Surrogate-model predictions for real and hypothetical materials (not calculations).

ML-DFT-r2SCAN predicts that BiTiSe$_2$ (R$\bar{3}$m, #166) has a lowest plasma frequency ω$_p$ of 3.6 eV.